orthorhombic BeSiN2(100) covered by trigonal SrMg2Sb2(0001)
functional: ML-r2SCAN+rVV10 with HSE06 band edges
valence offset (film less substrate): 2.33 eV

La3Ag5Zn6 [Immm]
functional: ML-r2SCAN
plasma frequency: 3.57 eV